Predictions of a model fitted to DFT for real and hypothetical materials.

[ML-r2SCAN+U] Zn2InFeCoO6 (R3m): estimated band gap = 1.27 eV
[ML-r2SCAN, averaged at 300 K, over all directions] Zn4HfN4 (I4/m): mean hole mass = 0.98 mₑ
[ML-r²SCAN] Co9Sn8P4Ir3 (P-3): bulk modulus = 158 GPa
[ML-HSE] BaMgAsH (P4/mmm): electronic permittivity = 7.04
[ML-r2SCAN+rVV10] Hf6NiBi2(10-11) slab (P-62m): surface energy = 1.85 J/m²
[ML-r2SCAN+rVV10 with HSE06 band edges] 1L-SnSe/Ga(010) interface (remark: this method failed a lab check): electron barrier = 0.71 eV
[ML-r²SCAN] MgBPTe(11-20) slab (R3m): ionization energy = 4.78 eV
[ML-r²SCAN] RhMg (Pm-3m), (221) surface: work function = 4.06 eV
[ML-HSE06 with spin-orbit coupling] K8SnSb4 (Fd-3m): estimated band gap = 0.77 eV
[an ML model of the study of adsorption in HSE06 (starting from r2SCAN's structures)] Sb4PSe7(20-21) slab (P-3m1): adsorption energy of N by HSE06 = 1.34 eV
[ML-HSE06 + SOC] Ga0.9375In0.0625Sb/Cd0.3125Hg0.6875Te, (001) orientation, at the in-plane lattice constant of In0.6875Ga0.3125Sb (remark: this method failed a lab check): electron barrier from the first layer into the second = -0.31 eV
[ML-r²SCAN] Ca7La4Sc21In3Co8 (Fmmm): shear modulus = 23.0 GPa
[ML-r2SCAN+rVV10] Sn18.2Zn9.5Zr8.8O63.5 glass (remark: a learned potential made the glass): formation energy = -2.21 eV/atom
[ML-RPBE] AgBaSe2(0001) slab (R-3m): work function = 4.99 eV
[ML-HSE06 + SOC] Ga0.875Al0.125Sb/Zn0.875Mg0.125S0.375Te0.625, (001) orientation, at the in-plane lattice constant of InP (remark: this method failed a lab check): hole barrier from the first layer into the second = 1.24 eV
[ML-r2SCAN+rVV10] Al30Y9.7Zr2.5O43.9N13.9 glass (remark: a learned potential made the glass): formation energy = -2.89 eV/atom